# A fitted model's guesses (not first-principles results)

Formula; Symmetry; System; Theory; Remark; Result
CaFeSn(VO4)3; R3c; (11-20) surface; ML-r²SCAN+U; -; VBM depth below vacuum 7.99 eV
Cu₄Mg₃Dy₈Ba₇O₂₆; P6₃mc; -; ML-r2SCAN; without LO-TO splitting; highest optical phonon frequency at Γ 704 cm-1
chromium platinum germanide CrPt₆Ge₅; Cmmm; -; ML-r2SCAN; -; plasma energy ħω_p 3.55 eV
Pnma Co2Si(100) on R-3 In6WO12(11-20); -; -; ML-r²SCAN+rVV10 with HSE06 band edges; this method failed a lab check; n-SBH 0.49 eV
Ta2Co on c-BN(110); -; -; ML-r²SCAN with HSE06 band edges; this method failed a lab check; n-SBH 3.04 eV
ordered Mg₀.₁₂₅Cd₀.₈₇₅S; F4̄3m; Cd–Mg exchange defect, charge: 0; ML-r²SCAN+rVV10; -; total energy change on exchanging the positions of two nearby atoms -0.07 eV
rubidium manganese telluride Rb₂Mn₂Te₃; R3̄m; -; ML-r²SCAN+rVV10; -; predicted E_g 1.79 eV
CaZn4Hg3Se8; Cmcm; -; ML-HSE06+D3; -; predicted E_g 1.48 eV
B3 MgO; -; substitutional carbon impurity at the oxygen site (C_O); ML-r²SCAN with HSE06 band edges; further charges may be stable; (+/0) thermodynamic transition level above the valence band edge 2.31 eV
francium dysprosium tantalum oxide FrDy₂TaO₆; R3c; -; ML-r2SCAN; -; effective mass of a hole (m*_h) 3.8 m_e
PbGe2O6; C2/m; interstitial Ge; ML-r²SCAN with HSE06 band edges; further charges may be stable; (+/0) thermodynamic transition level above the valence band edge 2.09 eV
mercury indium oxide HgInO₂; R3̄m; -; ML-r2SCAN; -; E_form -1.15 eV per atom
KTaO₃/PbGeO₃ heterojunction grown on SrZr₀.₅Ti₀.₅O₃(001); -; -; an ML model of a dielectric-dependent hybrid + SOC; this method failed a lab check; conduction band offset ΔE_c (positive if lower in the first layer) -1.93 eV
Fm-3m TiN(100) on P-4m2 AlInP2(100) [zincblende (110)]; -; -; ML-r²SCAN+rVV10; this method failed a lab check; work of separation 0.87 J/m²
PrBiI6; C2; -; ML-r²SCAN+rVV10; -; electron effective mass 1.44 m_e
Fm-3m ScN(100) on P63/mcm Zr5Ge3(10-10); -; -; ML-r²SCAN+rVV10; this method failed a lab check; work of separation 2.30 J/m²